Values estimated by a neural network for real and hypothetical materials:

[ML-r²SCAN] La2NiO4 (P42/ncm), (100) surface: IP = 4.99 eV
[ML-r²SCAN] Cu3Rh4Ge (I4/mmm): estimated bandgap = 0.00 eV
[ML-r2SCAN with HSE06 band edges] BaIn2O4 (P21/c), interstitial H (remark: further charges may be stable): trap level Et − Ev (1+/0) = 2.68 eV
[ML-r²SCAN] orthorhombic La6ZrAsO13 (Cmmm): effective mass of holes = 6.9 m0
[ML-r2SCAN with HSE06 band edges] YIr2 on InAlP2(110) (remark: this method failed a lab check): electron barrier height = 0.94 eV
[ML-r2SCAN+rVV10] Nb (110)/Ta-terminated Ta2AlC (0001) (remark: this method failed a lab check): ideal work of separation = 5.00 J m⁻²
[ML-r²SCAN] Li2CuIn2VTe6 (I-42d), (110) surface: IP = 5.13 eV
[ML-r2SCAN+U] triclinic CsVP2SO7 (P-1), at T = 300 K: isotopically pure lattice thermal conductivity = 1.54 W/m·K